Please note that all values here are machine-learned estimates of the indicated method's results, not actual calculations or measurements. Some random noise has been added.

Note that the ML-predicted r2SCAN+rVV10 interfacial work of separation (both surfaces relaxed, impurity retained by the one that binds it more strongly) for Sn(100) bonded to MoB(110) (α-MoB structure) with 5.4 S atoms per square nanometre in between (remark: this method has passed no lab check, and failed one on pairs that react) is about 0.5 J/m².
The ML-predicted HSE06 data give the binding energy (energy released when two neutral defects form a neutral pair) for the Sc interstitial directly beside Ca on the N sublattice in orthorhombic Si2N2O as 2.8 eV.
At the ML-predicted r2SCAN level, the interface segregation energy for one Zn atom in place of a host Si atom at the plane of contact between Sn and Si(111) (remark: an idealized interface) is about -1.1 eV.
ML-predicted r2SCAN+rVV10 | an overlayer of Ag(111) on LaOBr(001) (matlockite structure) with Cl at 0.88 monolayer coverage at the buried interface (remark: this method failed a lab check: a work of adhesion's change between two substrates) | impurity-modified work of separation | 0.4 J/m²
Here the capture energy (drop in energy on adding one neutral interstitial to the neutral cluster) for Si containing the Al_i defect attached to a monovacancy with four B substituted in its first shell is given by ML-predicted HSE06 as 4.82 eV.
In ML-predicted r2SCAN, the separation energy per unit area (after relaxation, impurity kept on the side that minimizes the energy) associated with Ru(0001) bonded to rhombohedral perovskite-type LaAlO3(10-10) with 0.46 ML of C in between (remark: not checked against measurements) is 1.15 J/m2.
